# Estimates from a network trained on simulations for materials that may not exist

Crystal; Space group; Theory; Drude plasma frequency [eV]
Ba2CaAl9; Amm2; ML-r2SCAN meta-GGA; 3.38
tetragonal Ti4AgIn3; I4/mmm; ML-r2SCAN meta-GGA; 2.77